Machine-learning estimates, not calculations

interface between Mg(0001) and NiGe(111) (MnP type) / estimated r2SCAN+rVV10 (remark: this method has passed no lab check, and failed one on pairs that react) / interfacial cleavage energy 1.8 J/m^2
interface between Al(111) and SrMoO3(110) (cubic perovskite type) / estimated r2SCAN+rVV10 (remark: this method has passed no lab check, and failed one on pairs that react) / interfacial cleavage energy 1.7 J/m^2
Te2SO7(010)/tetragonal PbTiO3(100) interface / estimated r2SCAN+rVV10 / work of separation (WoS) 0.2 J/m^2
BaTiF6(10-10)/rhombohedral Ga2O3(01-12) interface / estimated r2SCAN+rVV10 / work of separation (WoS) 0.6 J/m^2
InTe(100)/Ca3BiN(100) interface / estimated r2SCAN+rVV10 (remark: this method failed a lab check: work of separation) / work of separation (WoS) 1 J/m^2
Ir(110)/Ba2OTe(001) interface / estimated r2SCAN+rVV10 (remark: this method failed a lab check: work of separation) / work of separation (WoS) 1.5 J/m^2
P63/mmc TaS2(0001) on P63/mmc TlInS2(0001) / estimated r2SCAN+rVV10 (remark: this method failed a lab check: work of separation) / work of separation (WoS) 0.4 J/m^2
Fm-3m Ag(111) on C2/c Pd5B2(201) / estimated r2SCAN+rVV10 / work of separation (WoS) 2.5 J/m^2
K3OI(110)/Ba2ZnSb2(010) interface / estimated r2SCAN+rVV10 / work of separation (WoS) 0.4 J/m^2
Pm-3m NiAl(110) on Pnma SrIn2O4(100) / estimated r2SCAN+rVV10 (remark: this method failed a lab check: work of separation) / work of separation (WoS) 2.2 J/m^2
HfN(100)/tetragonal ZrO2(001) interface / estimated r2SCAN+rVV10 (remark: this method failed a lab check: work of separation) / work of separation (WoS) 2 J/m^2
interface between NiAl(110) and VN(110) (rock salt type) / estimated r2SCAN+rVV10 (remark: this method has passed no lab check, and failed one on pairs that react) / interfacial cleavage energy 3.1 J/m^2
MgPd(111)/YRh2(100) interface / estimated r2SCAN+rVV10 / work of separation (WoS) 2.9 J/m^2
CoPt(001)/MnIr(101) interface / estimated r2SCAN+rVV10 / work of separation (WoS) 4.6 J/m^2
Pt(111)/GaAs(110) interface / estimated r2SCAN+rVV10 (remark: this method failed a lab check: work of separation) / work of separation (WoS) 2.6 J/m^2
P63/mmc Co(10-11) on P41212 TeO2(101) / estimated r2SCAN+rVV10 (remark: this method failed a lab check: work of separation) / work of separation (WoS) 1.5 J/m^2
Pt(100)/Ir2P(111) interface / estimated r2SCAN+rVV10 / work of separation (WoS) 4.1 J/m^2
YSe(100)/AlGaN2(010) [wurtzite (10-10)] interface / estimated r2SCAN+rVV10 (remark: this method failed a lab check: work of separation) / work of separation (WoS) 1.5 J/m^2
R-3m GaGeTe(0001) on I4/mmm Pr2O2Te(101) / estimated r2SCAN+rVV10 / work of separation (WoS) 0.3 J/m^2
SnO2(110)/NaBr(100) interface / estimated r2SCAN+rVV10 / work of separation (WoS) 0.6 J/m^2
Fm-3m NbN(100) on Pnnm Ti2Se(100) / estimated r2SCAN+rVV10 / work of separation (WoS) 2.6 J/m^2
BaCO3(001)/LiO(0001) interface / estimated r2SCAN+rVV10 / work of separation (WoS) 1.4 J/m^2
Ta2GaC(0001)/SrBi2O4(100) interface / estimated r2SCAN+rVV10 (remark: this method failed a lab check: work of separation) / work of separation (WoS) 1.4 J/m^2
Pm-3m NiAl(111) on Cmcm CaAg(001) / estimated r2SCAN+rVV10 / work of separation (WoS) 2.4 J/m^2
I4/mmm OsAl2(110) on R-3 Ba2BiSbO6(01-12) / estimated r2SCAN+rVV10 / work of separation (WoS) 1.1 J/m^2
I4/mcm Zr2Ni(101) on Cmmm Ta5B6(010) / estimated r2SCAN+rVV10 / work of separation (WoS) 4.8 J/m^2
Fddd BaAu2P4(001) on Cmc21 Bi2SiO5(110) / estimated r2SCAN+rVV10 / work of separation (WoS) 0.6 J/m^2
Hf3Ge2(100)/YGa2(11-20) interface / estimated r2SCAN+rVV10 / work of separation (WoS) 2.3 J/m^2
Ge(110)/Sb2AsS2(20-1) interface / estimated r2SCAN+rVV10 / work of separation (WoS) 0.6 J/m^2
Al4C3(0001)/cubic GeTe(100) interface / estimated r2SCAN+rVV10 / work of separation (WoS) 0.5 J/m^2
Cu3Al(100)/LaB6(111) interface / estimated r2SCAN+rVV10 / work of separation (WoS) 1.9 J/m^2
Ni3N(0001)/Ag(111) interface / estimated r2SCAN+rVV10 / work of separation (WoS) 3 J/m^2